Machine-learning estimates, not calculations

Task: estimate the ML-estimated HSE06 result for a copper–iodine defect pair (Cu_i–I_O) in monoclinic HfO2 [P21/c, monoclinic].
Answer: complex binding energy ((I_O-Cu_i)^+2 from I_O^+1 + Cu_i^+1, isolated defects minus complex) 0.34 eV

Task: estimate the surrogate r2SCAN result for F migration by the vacancy mechanism in SiC [P63mc] (4H, on Si's site, paired with a vacancy of Si, charge +1).
Answer: migration barrier 6.78 eV

Task: estimate the ML-estimated HSE06 result for a tantalum–fluorine defect pair (Ta_Al–F_O) in alpha-Al2O3 [R-3c, rhombohedral] (remark: shallow levels aren't counted).
Answer: ε(0/-1) − E_v 6.56 eV